Learned estimates of DFT results (not first-principles results).

Compound & Symmetry & Functional & Result \\
\hline
rhombohedral Cr2Sr3O6 & R-3c, No. 167 & ML-r²SCAN+U & effective mass of a hole (m*h) 8.5 m_e \\
CaSc2Ge4S9 & F-43m & ML-r2SCAN & effective mass of a hole (m*h) 2.18 m_e \\
monoclinic USc2Na3S6 & C2/m, No. 12 & ML-r2SCAN & effective mass of a hole (m*h) 15.4 m_e \\
triclinic AuPb15K8Cs8Cl48 & P1, No. 1 & ML-r²SCAN+rVV10 & effective mass of a hole (m*h) 3.5 m_e \\
rhombohedral BiYO3 & R3c, No. 161 & ML-r2SCAN & effective mass of a hole (m*h) 4.4 m_e \\
triclinic C18H16Cl4Nb2 & P-1, No. 2 & ML-r²SCAN+rVV10 & effective mass of a hole (m*h) 13.0 m_e \\
trigonal V2YbRb3O8 & P-3m1, No. 164 & ML-r2SCAN & effective mass of a hole (m*h) 12.8 m_e \\
rhombohedral GaCdAsSe & R3m, No. 160 & ML-HSE06 with spin-orbit coupling where it matters, averaged at 300 K, over all directions & average hole effective mass (HSE06) 0.39 m_e \\
rhombohedral V6FeP3O24 & R3, No. 146 & ML-r²SCAN+U & effective mass of a hole (m*h) 9.8 m_e \\
tetragonal Zn3BN3 & I-4, No. 82 & ML-r2SCAN & effective mass of a hole (m*h) 1.11 m_e \\
monoclinic Pt2La3AcSr2O12 & C2/c, No. 15 & ML-r2SCAN & effective mass of a hole (m*h) 3.07 m_e \\
YAuOSe & P2221 & ML-r2SCAN & effective mass of a hole (m*h) 0.98 m_e \\
orthorhombic Cr2SeS2 & Immm, No. 71 & ML-r2SCAN & effective mass of a hole (m*h) 0.68 m_e \\
HgNbO3 & P-1 & ML-r²SCAN+rVV10 & effective mass of a hole (m*h) 0.98 m_e \\
hexagonal MoW2Se2S4 & P-6m2, No. 187 & ML-r²SCAN+rVV10 & effective mass of a hole (m*h) 0.85 m_e \\
orthorhombic Cd2GeSe4 & Pnma, No. 62 & ML-r2SCAN & effective mass of a hole (m*h) 0.83 m_e \\
Ho3CBr5 & C2/c & ML-r²SCAN+rVV10 & effective mass of a hole (m*h) 3.00 m_e \\
tetragonal BeCdO2 & I-42d, No. 122 & ML-r²SCAN+rVV10 & effective mass of a hole (m*h) 1.77 m_e \\
Sr3Mg4ZrF18 & P-31c & ML-r2SCAN & effective mass of a hole (m*h) 26.0 m_e \\
monoclinic C2H2Cu3I2N3 & P2/c, No. 13 & ML-r²SCAN+rVV10 & effective mass of a hole (m*h) 2.01 m_e \\
monoclinic NiMn3Li12O11 & Cm, No. 8 & ML-r²SCAN+U & effective mass of a hole (m*h) 10.3 m_e \\
trigonal MoCsTeO6 & P3m1, No. 156 & ML-r2SCAN & effective mass of a hole (m*h) 2.98 m_e \\
orthorhombic MgCa2BaO4 & Cmcm, No. 63 & ML-r2SCAN & effective mass of a hole (m*h) 2.85 m_e \\
NiSnMg6·6H2O & R-3 & ML-r²SCAN+U+rVV10 & effective mass of a hole (m*h) 3.5 m_e \\